ML-r²SCAN predicts that the a-SiO2/a-HfO2 interface with B–Cs oxide interlayer (cation ratio 75:25) (remark: a learned potential made the glass; this method failed a lab check; the HfO2 is largely crystalline) has a shift in threshold voltage of -0.968 V.

ML-r²SCAN gives ZrO2 with a Mg3Sr overlayer (remark: a learned potential made the glass; this method failed a lab check) an effective work function (EWF) of 3.52 eV.

ML-r²SCAN+rVV10 predicts that the Cu (001)–anatase-type TiO2 (001) interface (remark: this method failed a lab check) has a W_sep of 1.20 J m⁻².

an ML model of a dielectric-dependent hybrid with spin–orbit coupling gives AgNbO3/PbZr0.25Ge0.75O3 on SrTiO3(001) (remark: this method failed a lab check) an Ev(AgNbO3) - Ev(PbZr0.25Ge0.75O3) of 0.11 eV.

ML-r²SCAN+D3 predicts that a-Ge27Si13Te60 (remark: a learned potential made the glass) has an energy of formation (E_form) of 0.05 eV atom⁻¹.

ML-r²SCAN gives the a-SiO2/a-HfO2 interface with Tm–Sn oxide interlayer (cation ratio 50:50) (remark: a learned potential made the glass; this method failed a lab check; the HfO2 is largely crystalline) a shift in threshold voltage of -0.136 V.

ML-r²SCAN gives NbCo2Ga on GaN(000-1) a γ_int of 2.17 J m⁻².

ML-r²SCAN predicts that PtCuAg2 intermetallic in P4mm, no. 99 has a shear modulus G of 43.8 GPa.

ML-r²SCAN+rVV10 with HSE06 band edges predicts that a VB2 (10-12) (P6/mmm)/KAuO2 (010) (Pmmm) Schottky contact (remark: this method failed a lab check) has a Schottky barrier to the conduction band of 0.70 eV.

ML-r²SCAN predicts that rubidium indium bromide (RbInBr4) in Pnna, no. 52 has a CBM effective mass of 0.51 m_0.

an ML model of a dielectric-dependent hybrid with spin–orbit coupling gives β-Al1.25In0.5Ga0.25O3/β-Al1.25Ga0.75O3 on β-Al0.25In0.5Ga1.25O3(010) (remark: this method failed a lab check) an Ev(β-Al1.25In0.5Ga0.25O3) - Ev(β-Al1.25Ga0.75O3) of -0.10 eV.

ML-r²SCAN+rVV10 predicts that amorphous In40Ga26Sn19Fe15 oxide (remark: a learned potential made the glass) has a formation energy relative to the pure elements of -1.87 eV atom⁻¹.